Within ML-r²SCAN, amorphous Ge50Te45P5 (remark: a learned potential made the glass) is found to have a static dielectric constant of 31.7.
A dilute solid solution of zinc in thallium metal (space group P6_3/mmc, No. 194) was studied in ML-r²SCAN, where its impurity solution energy relative to its pure element equals 0.49 eV.
Within ML-HSE, Mg on C's site in CsC2N2I3 (space group Pmmn) (remark: further charges may be stable) is found to have a trap level Et − Ev (-/0) of 2.69 eV.
Within ML-r2SCAN+rVV10 with HSE06 band edges, P-31m InSiTe3(0001) covered by P6_3/mmc Re(10-10) (remark: this method failed a lab check) is found to have an n-type Schottky barrier of 0.14 eV.
Within ML-r²SCAN, Sc6Ag5Zn(110) (space group Cmmm, No. 65) is found to have a F adsorption energy (r2SCAN) of -3.01 eV.
a-Zr0.7Zn0.3O1.24N0.31 on GaN was studied in ML-r2SCAN with hybrid band edges (remark: a learned potential made the glass; this method failed a lab check), where its conduction-edge offset (Zr0.7Zn0.3O1.24N0.31 minus GaN) equals 0.91 eV.
Within ML-r2SCAN+rVV10, the point defect V_O[0] in CuTaO3 (space group R-3c, No. 167) (under oxygen-rich conditions) is found to have a formation energy of 5.15 eV.
Cl in Ta at 700 K was studied in ML-r²SCAN, where its intergranular segregation free energy equals -1.92 eV.
Within ML-r²SCAN, Ir3Ga3Si4 (space group P3m1, No. 156) is found to have a B0 of 171 GPa.
Within ML-r²SCAN, Be7Tl8Cr8HgS24 (space group P-1, No. 2) (remark: without LO-TO splitting) is found to have a highest phonon wavenumber at q = 0 (without LO–TO splitting) of 584 cm^-1.
SrTeSe2 (space group Aea2, No. 41) was studied in ML-r2SCAN+rVV10, where its formation energy per atom equals -1.14 eV per atom.
Sr8Sb3As3 (space group Pbam) was studied in ML-DD-RSH-CAM with spin-orbit coupling, where its predicted band-gap energy equals 1.05 eV.
Ho on Ga's site in In10Ga5O18 (space group P3221) was studied in ML-r2SCAN with HSE06 band edges (remark: further charges may be stable; 4f levels left out), where its trap level Et − Ev (0/+) equals 0.35 eV.
Within ML-r²SCAN, HfTaB4 (space group P6/mmm) is found to have a bulk resistivity at room temperature of 7.5 μΩ-cm.
Zr on Sc's site in Sc2WN4 (space group Fddd) was studied in ML-HSE (remark: further charges may be stable), where its trap level Et − Ev (0/+) equals 2.14 eV.
Within ML-r²SCAN, the point defect V_O[0] in BiGaO2 (space group P6_3/mmc, No. 194) (under oxygen-rich conditions) is found to have a formation energy of 3.73 eV.
Pnma K2SO4(100) deposited on I-42d CuPN2(110) was studied in ML-r2SCAN+rVV10 (remark: this method failed a lab check), where its ideal work of separation equals 0.64 J/m2.
CsInNpCl6(11-20) (space group P312, No. 149) (from the bulk band edges) was studied in ML-HSE, where its ionization potential (IP) equals 6.56 eV.
LaY2S4O12F (space group P-1, No. 2) was studied in ML-HSE, where its electronic contribution to the dielectric constant equals 2.95.
Co4CO9 (space group P2/c) was studied in ML-r2SCAN+U (remark: without LO-TO splitting), where its highest phonon wavenumber at q = 0 (without LO–TO splitting) equals 1278 cm^-1.
Within ML-r2SCAN with HSE06 band edges, Ti on Ta's site in Y3TaO7 (space group C2221) (remark: further charges may be stable) is found to have a trap level Et − Ev (-/0) of 0.90 eV.
the SrSnO3/PbHfO3 interface on a (001) Ba0.5Sr0.5ZrO3 substrate was studied in an ML model of a dielectric-dependent hybrid+SOC (remark: this method failed a lab check), where its conduction band discontinuity ΔEc (positive if higher in PbHfO3) equals 0.77 eV.
Within ML-HSE06+SOC, the InGaSb (In content 6.25%)/AlGaSb (Al content 93.75%) interface on a (001) InP substrate (remark: this method failed a lab check) is found to have a conduction band discontinuity ΔEc (positive if higher in Al0.9375Ga0.0625Sb) of 0.00 eV.
Within ML-r2SCAN+rVV10, Cd5OS4 (space group P2_1, No. 4) is found to have an electron effective mass of 0.164 mₑ.